crystal; symmetry; functional; absorptive part of the interband relative permittivity at 2 eV
Pr2Ir2Al; Immm; ML-r²SCAN; 14.7
SrPdMoP2; P4/nmm; ML-r²SCAN; 14.7
CuAu8Sn2; Immm; ML-r²SCAN; 14.3
Ba5AgIn2; Pbam; ML-r²SCAN; 10.6
Au6CrGe2; P-62m; ML-r²SCAN; 21.9
BaAl2Zn2B4Pt4; Pm; ML-r²SCAN; 16.7
Mg8Zn2Al; C2/m; ML-r²SCAN; 19.0
Bi3Pd8Au4; Pbcm; ML-r²SCAN; 21.5